Machine-learning estimates, not calculations

[surrogate r2SCAN+rVV10] Fd-3m ZrW2(100) on Fm-3m Rb2S(110) (remark: this method failed a lab check: work of separation): W_sep = 1.5 J/m²
[surrogate r2SCAN+rVV10] P63/mmc AuSn(10-10) on Im-3m W(110): W_sep = 2.87 J/m²
[surrogate r2SCAN+rVV10] PdGe(101) on top of Ag₂BaSnSe₄(010) (remark: this method failed a lab check: work of separation): W_sep = 0.92 J/m²
[surrogate r2SCAN+rVV10] R-3c PrAlO3(01-12) on I4/mmm Sr2ZnN2(001): W_sep = 1.37 J/m²